Estimates for ideal, clean interfaces

Calculations on tetragonal AgYTe2(001) covered by rhombohedral GaF3(01-12) with ML-estimated r²SCAN+rVV10 yield an interfacial work of separation of 1.12 J/m².
Calculations on cubic RbBr(100) covered by tetragonal Mo2N(001) with ML-estimated r²SCAN+rVV10 (remark: this method failed a lab check: work of separation) yield an interfacial work of separation of 0.47 J/m².
Calculations on orthorhombic BaZnF4(010) covered by rhombohedral KSmS2(10-14) with ML-estimated r²SCAN+rVV10 yield an interfacial work of separation of 0.71 J/m².
Calculations on cubic NbN(100) covered by orthorhombic MoP2(010) with ML-estimated r²SCAN+rVV10 yield an interfacial work of separation of 1.76 J/m².
Calculations on F-43m NiMnSb(111) on Ibam Ba2ZnBi2(110) with ML-estimated r²SCAN+rVV10 (remark: this method failed a lab check: work of separation) yield an interfacial work of separation of 1.11 J/m².
With ML-estimated r²SCAN+rVV10, we obtain for rhombohedral RbLuS2(0001) covered by hexagonal Ti2GaN(0001) (remark: this method failed a lab check: work of separation) an interfacial work of separation of 0.32 J/m².
Calculations on monoclinic Y2MoO6(010) covered by cubic VIr3(110) with ML-estimated r²SCAN+rVV10 (remark: this method failed a lab check: work of separation) yield an interfacial work of separation of 2.33 J/m².
With ML-estimated r²SCAN+rVV10, we obtain for cubic VIr3(111) covered by rhombohedral B13C2(0001) an interfacial work of separation of 5.76 J/m².
With ML-estimated r²SCAN+rVV10, we obtain for hexagonal LaGa2(10-12) covered by tetragonal CuAu(101) an interfacial work of separation of 2.37 J/m².
Calculations on cubic HoRh(111) covered by cubic Li(110) with ML-estimated r²SCAN+rVV10 yield an interfacial work of separation of 2.05 J/m².
Calculations on orthorhombic OsSb2(010) covered by trigonal CaMg2Sb2(10-11) with ML-estimated r²SCAN+rVV10 yield an interfacial work of separation of 0.6 J/m².
With ML-estimated r²SCAN+rVV10, we obtain for monoclinic Ga4GeO8(201) covered by hexagonal Ta4AlC3(0001) (remark: this method failed a lab check: work of separation) an interfacial work of separation of 3.24 J/m².
With ML-estimated r²SCAN+rVV10, we obtain for Pm-3m TmIn3(100) on P-31c Ti3O(0001) an interfacial work of separation of 3.18 J/m².
Calculations on Pnma SrCaSi(100) on P2/c ZnWO4(010) with ML-estimated r²SCAN+rVV10 yield an interfacial work of separation of 1.1 J/m².
With ML-estimated r²SCAN+rVV10, we obtain for anti-CdI2-structured Ta2C(01−12) with a W(110) overlayer (remark: this method has passed no lab check, and failed one on pairs that react) an interfacial work of separation of 4.33 J/m².
With ML-estimated r²SCAN+rVV10, we obtain for tetragonal Sm2O2Te(103) covered by tetragonal Y2BiO2(103) (remark: this method failed a lab check: work of separation) an interfacial work of separation of 1.6 J/m².
Calculations on tetragonal Ba2HfS4(001) covered by cubic Th(100) with ML-estimated r²SCAN+rVV10 (remark: this method failed a lab check: work of separation) yield an interfacial work of separation of 1.05 J/m².
Calculations on orthorhombic CaAg(111) covered by monoclinic TaSb2(20-1) with ML-estimated r²SCAN+rVV10 yield an interfacial work of separation of 1.64 J/m².
With ML-estimated r²SCAN+rVV10, we obtain for hexagonal BaAg5(11-21) covered by tetragonal Nb5Si3(101) an interfacial work of separation of 2.51 J/m².
Calculations on Si-terminated FeSi-structured CoSi(111) with an In(101) overlayer with ML-estimated r²SCAN+rVV10 (remark: this method has passed no lab check, and failed one on pairs that react) yield an interfacial work of separation of 2.21 J/m².
Calculations on tetragonal Pd4Se(001) covered by monoclinic TaTe2(20-1) with ML-estimated r²SCAN+rVV10 yield an interfacial work of separation of 1.69 J/m².
With ML-estimated r²SCAN+rVV10, we obtain for Fd-3m Pd13Te3(100) on Fm-3m HoS(100) an interfacial work of separation of 2.19 J/m².
Calculations on orthorhombic Pt3Ge2(001) covered by hexagonal LaCu2(0001) with ML-estimated r²SCAN+rVV10 yield an interfacial work of separation of 2.43 J/m².
With ML-estimated r²SCAN+rVV10, we obtain for V-terminated 211 MAX-structured V2AlC(0001) with an Al3Sc(111) overlayer (remark: this method has passed no lab check, and failed one on pairs that react) an interfacial work of separation of 3.92 J/m².